Estimates from a network trained on simulations for materials that may not exist.

Q: What does ML-HSE06 hybrid DFT give for a Mg vacancy defect (VMg) in MgZn2N2 (magnesium zinc nitride) [P-3m1, No. 164] (remark: further charges may be stable)?
A: The transition level above valence band (0/-1) is 0.00 eV.

Task: estimate the ML-HSE06 hybrid DFT result for O vacancy in RuCeO4 [C2/c] (remark: further charges may be stable).
Answer: transition level above valence band (0/-1) 1.26 eV

Task: estimate the ML-r²SCAN with HSE06 band edges result for an O self-interstitial (O_i) in Na6WO6 (sodium tungsten oxide) [R-3, No. 148] (remark: further charges may be stable).
Answer: transition level above valence band (0/-1) 2.74 eV

Task: estimate the ML-DD-RSH-CAM result for a Se-on-Cd antisite (SeCd) in Cd4PbS4Se [R3m, No. 160] (remark: further charges may be stable).
Answer: transition level above valence band (0/-1) 1.37 eV